α-Cr, dilute solid solution of scandium
functional: ML-r2SCAN meta-GGA
solution energy E_sol (elemental solute reference): 1.50 eV

omega-Hf, dilute solid solution of aluminum
functional: ML-r2SCAN meta-GGA
solution energy E_sol (elemental solute reference): -0.53 eV

Pd (space group Fm-3m), dilute Rh solute
functional: ML-r2SCAN meta-GGA
solution energy E_sol (elemental solute reference): 0.22 eV

Nb, dilute solid solution of aluminum
functional: ML-r2SCAN meta-GGA
solution energy E_sol (elemental solute reference): -0.75 eV

Pt (space group Fm-3m), dilute P solute
functional: ML-r2SCAN meta-GGA
solution energy E_sol (elemental solute reference): 0.37 eV

Rh, dilute solid solution of gallium
functional: ML-r2SCAN meta-GGA
solution energy E_sol (elemental solute reference): -1.23 eV

Gd (space group #229), dilute solid solution of aluminum
functional: ML-r2SCAN meta-GGA
solution energy E_sol (elemental solute reference): -0.63 eV

Ni (space group Im-3m), dilute Al solute
functional: ML-r2SCAN meta-GGA
solution energy E_sol (elemental solute reference): -1.56 eV

Mo, dilute solid solution of magnesium
functional: ML-r2SCAN meta-GGA
solution energy E_sol (elemental solute reference): 0.80 eV

W, dilute solid solution of platinum
functional: ML-r2SCAN meta-GGA
solution energy E_sol (elemental solute reference): 0.93 eV

Cu, dilute solid solution of aluminum
functional: ML-r2SCAN meta-GGA
solution energy E_sol (elemental solute reference): -0.76 eV